Machine-learning estimates, not calculations

ML-r2SCAN+rVV10 run on hexagonal NbN (10-10) deposited on Ta5B6 (111) finished: work of separation = 2.7 J/m2
ML-r2SCAN+rVV10 run on HfW2 (100) deposited on SmSI (0001) (remark: this method failed a lab check: work of separation) finished: work of separation = 0.9 J/m2
ML-r2SCAN+rVV10 run on Sn (101) deposited on InI (001) (remark: this method failed a lab check: work of separation) finished: work of separation = 0.4 J/m2
ML-r2SCAN+rVV10 run on NiGe (101) deposited on rhombohedral GeTe (11-20) (remark: this method failed a lab check: work of separation) finished: work of separation = 1.4 J/m2
ML-r2SCAN+rVV10 run on Rb2Se (110) deposited on InGaP2 (100) [zincblende (110)] finished: work of separation = 0.7 J/m2
ML-r2SCAN+rVV10 run on MoN (10−11) with a Li (110) overlayer (remark: this method has passed no lab check, and failed one on pairs that react) finished: work of separation = 2.6 J/m2
ML-r2SCAN+rVV10 run on P-43m Cu3TaTe4(110) on I-42d ZnSnAs2(110) finished: work of separation = 0.7 J/m2
ML-r2SCAN+rVV10 run on I4/mcm W5Si3(100) on I41/amd Mo2N(001) finished: work of separation = 2.8 J/m2
ML-r2SCAN+rVV10 run on Sr3BiN (100) deposited on Rh2O3 (100) finished: work of separation = 1.9 J/m2
ML-r2SCAN+rVV10 run on P63/mmc MoTe2(0001) on Fdd2 Au2O3(010) finished: work of separation = 0.8 J/m2
ML-r2SCAN+rVV10 run on cubic C (111) deposited on SrAgP (10-14) finished: work of separation = 1.7 J/m2
ML-r2SCAN+rVV10 run on AlN (0001)B deposited on La2O2S (0001) finished: work of separation = 1.6 J/m2
ML-r2SCAN+rVV10 run on NbP (101) deposited on NdB6 (111) finished: work of separation = 2 J/m2
ML-r2SCAN+rVV10 run on TaSi2 (10-11) deposited on Ta2Te3 (20-1) finished: work of separation = 0.8 J/m2
ML-r2SCAN+rVV10 run on B6O (01-12) deposited on AlGa3N4 (010) [wurtzite (11-20)] finished: work of separation = 3.1 J/m2
ML-r2SCAN+rVV10 run on LaCd (111) deposited on Hf3Ge2 (110) finished: work of separation = 2.8 J/m2